Estimates, from a fitted model

compound | ML-estimated fundamental band gap [eV]
Pb0.98Sn0.02Se [Fm-3m]: 0.18
ZnScAlS4: 2.72
K3InP2: 1.35
Ge0.07Sn0.93Sb4Te7: 0.34
SrY2CuSe5: 1.74
Gd2GeCl2: 0.44
Ba2P2IrS7: 2.56
Al2P2Cs9NO11: 4.08
LaCd3C0.02P2.98: 0.73
Ba3Bi(PO4)3: 4.01
Sm2Ag2In2S3Cl8: 2.69
Cd0.99In0.01Sb0.01Te0.99: 1.47
Cd0.19Hg0.81Te: 0.12
K1.4Na0.6Pb3C3O9F2: 4.33
In0.45Ga0.7As0.3P0.55: 1.18
Na2CaO2: 5.25